formula	method	remark	ρ [g cm⁻³]
amorphous Hf79Ti11Y10 oxide	ML-r²SCAN+rVV10	a learned potential made the glass	8.55
amorphous Ge0.58As0.2Te0.22	ML-r²SCAN+rVV10	a learned potential made the glass	5.32
amorphous Si24Ta31Te25Se20	ML-r²SCAN+rVV10	a learned potential made the glass	7.48
amorphous As0.74Sb0.26	ML-r²SCAN+rVV10	a learned potential made the glass	5.34